Formula, Method, Remark, Hole barrier from the first layer into the second [eV]
interface of AlGaAs (Al fraction 0.75) with InGaAs (In fraction 0.3125) on InP(110), ML-HSE06 + spin-orbit coupling, this method failed a lab check, -0.33